A fitted model's guesses for known or invented materials (not first-principles results):

According to ML-hybrid DFT (HSE06), O on P's site in In3AsP2 [Cc] (remark: further charges may be stable) has a (0/+) donor level above the valence band of 1.0 eV.
According to ML-r2SCAN with HSE06's shift, amorphous Se21Ge7Ti72 (remark: a learned potential made the glass; this method failed a lab check) has an estimated Tauc gap of 2.9 eV.
At the ML-DFT (r2SCAN) level, amorphous Co53B37Si10 (remark: a learned potential made the glass) shows a density (d) of 7.2 g/cm³.
According to ML-DFT (r2SCAN), Ga and Ru on each other's sites in Ru2Ga5 [P4/mbm] (charge: 0) has an energy required to interchange two atoms on nearby lattice sites of 2.2 eV.